Machine-learning estimates, not calculations

Compound  Functional  Remark  Work per unit area to separate the interface into two free surfaces [J/m²]
cubic PrCd(111) on cubic Na₂S(111)  surrogate r²SCAN+rVV10  this method failed a lab check: work of separation  0.7
hexagonal LiPd(0001) on cubic YP(100)  surrogate r²SCAN+rVV10  -  1.9
hexagonal Co(0001) on tetragonal Sr₄As₂O(001)  surrogate r²SCAN+rVV10  this method failed a lab check: work of separation  1.2
C2/m CuAl(10-1) on Fm-3m Al(111)  surrogate r²SCAN+rVV10  -  2.1